Estimates, from a fitted model

# ML-estimated volume per atom [Å³/atom]; ML-estimated Young's modulus [GPa]; ML-estimated thermal conductivity [W m⁻¹ K⁻¹]
Gd$_{3}$BiS$_{3}$O$_{3}$: 19.0, 98, 1.33
Ca3Bi2S6: 25, 67, 1.16
Sm2MgTe4: 34, 44.3, 1.24
K$_{3}$GaSi$_{3}$H$_{2}$O$_{10}$: 13.7, 65, 1.73
Yb$_{2}$CuGe$_{4}$O$_{12}$: 13.0, 116, 3.96
Na$_{2}$PtC$_{4}$O$_{8}$: 13.8, 33.1, 1.91
Zn$_{2}$WTeO$_{7}$ (P2$_{1}$): 13.9, 71, 1.27
Nd$_{5}$V$_{6}$Cl$_{3}$O$_{30}$: 14.8, 70, 1.98
Hg$_{2}$Ru$_{2}$N$_{7}$: 13.5, 128, 8.0
NbAl12: 17.0, 127, 27.6
MgIn$_{2}$: 24, 31.1, 69
ZrSi$_{1.6}$Sn$_{0.4}$Pt$_{2}$: 16.3, 144, 15.9
Mo$_{2}$TiAlTe$_{2}$: 20, 110, 3.28
H4C5ReAuN2O6: 13.4, 22.4, 2.26
Na2CaH4(SeO5)2: 11.7, 54, 1.33
GaH$_{6}$C$_{4}$O$_{6}$F (C2/m): 9.6, 31.7, 1.93